formula  symmetry  method  hole mass [m_e]
sodium tetrahydroxyborate (NaB(OH)4)  No. 20  ML-r2SCAN+rVV10  7.3
Cu2ScO4  C2/c  ML-r2SCAN  6.4
C8H4CaO4  No. 14  ML-r2SCAN+rVV10  9.9
NdCu2Mo2O10  Pca21  ML-r2SCAN+rVV10  9.1
cesium tetrachloromercurate (Cs2HgCl4)  No. 10  ML-r2SCAN+rVV10  2.24
Li3SbSe3  No. 33  ML-r2SCAN  1.78
Co2MnF8 (cobalt manganese fluoride)  No. 12  ML-r2SCAN+U  5.7
Gd3Dy2Nb3V2O20  No. 3  ML-r2SCAN  5.3
FrS2AtO8  No. 12  ML-r2SCAN  7.7
RbInF4·2H2O  No. 15  ML-r2SCAN  14.8
Ba2(SO4)(OH)2  C2/c  ML-r2SCAN  6.1
CsTlF8  P-3m1  ML-r2SCAN  12.8
Rb2TlF5  C2/m  ML-r2SCAN  10.0
MgHg3Te4 (magnesium mercury telluride)  No. 31  ML-r2SCAN+rVV10  0.67
Cs4Bi2O5 (cesium bismuth oxide)  No. 12  ML-r2SCAN+rVV10  6.2
ZnCo2F6  R3  ML-r2SCAN+U  28.3